# Properties predicted by machine learning (not calculations)

We ran ML-HSE06 on Mg2ScSbMoO8 in P212121 and found that its estimated energy gap is 3.2 eV.

When O vacancy in Ca3SiO5 in P4/nmm is calculated with ML-r²SCAN with HSE06 band edges (remark: further charges may be stable), the (+1/0) thermodynamic transition level above the valence band edge is 4.6 eV.

When monoclinic In₉GdLa₂O₁₈ in P2₁ is calculated with ML-r²SCAN+rVV10, the direction-averaged phonon thermal conductivity of the isotopically pure crystal at 300 K from the Boltzmann transport equation with r2SCAN is 4 W/m-K.

We ran ML-HSE06 on Hᵢ in rhombohedral copper gallium oxide in R3̄m (remark: further charges may be stable) and found that its (0/-1) thermodynamic transition level above the valence band edge is 2.1 eV.

We ran ML-r2SCAN on tetragonal ordered Ba₀.₅Ca₀.₅MgH₄ in I4̄ and found that its effective mass (holes) is 1.3 m_0.

We ran an ML model of a learned potential on amorphous silicon aluminum oxynitride (Al/(Si+Al) = 0.16, N/(N+O) = 0.37) and found that its density (d) is 2.7 g/cm^3.

We ran ML-r²SCAN with HSE06 band edges on AuGa deposited on Ge(111) (remark: this method failed a lab check) and found that its barrier height Φ_Bn is 0.7 eV.

When a (111̄)-oriented surface of monoclinic ZrCu₂Na₂S₄ in C2/m is calculated with ML-r2SCAN, the surface energy σ is 0.4 J/m2.